# Neural-network predictions (not calculations)

With ML-r2SCAN, we obtain for ZrPd3/diamond(100) an interface energy per unit area of 4.6 J m-2.
With ML-r2SCAN+rVV10, we obtain for Al-Hf-O-N glass (cation ratio Al:Hf = 75:25, N/(N+O) = 0.3) (remark: a learned potential made the glass) a Young's modulus of 173 GPa.
Calculations on T2-Mo5SiB2(213) surface with ML-r2SCAN yield a specific surface energy of 2.9 J m-2.
Calculations on Ce(001) deposited on Y2Si2O7(110) with ML-r2SCAN+rVV10 with HSE06 band edges yield an n-type SBH of 1.5 eV.
With ML-HSE06+SOC, we obtain for an In0.5Al0.1875Ga0.3125As/InP heterostructure on InP(110) (remark: this method failed a lab check) a VBM of In0.5Al0.1875Ga0.3125As relative to InP of 0.4 eV.
Calculations on a β-Al0.25In0.5Ga1.25O3/β-Ga0.75Al1.25O3 heterostructure on β-In0.25Ga1.75O3(001) with an ML model of a dielectric-dependent hybrid+SOC (remark: this method failed a lab check) yield a CBM of β-Al1.25Ga0.75O3 relative to β-Al0.25In0.5Ga1.25O3 of 1.1 eV.
With ML-r2SCAN, we obtain for Sr(O2)2 [P21/c] (remark: without LO-TO splitting) a top zone-centre optical mode of 1307 cm⁻¹.
With ML-r2SCAN, we obtain for Li3TaNb2TeO12 [Amm2] a bulk modulus B0 of 152 GPa.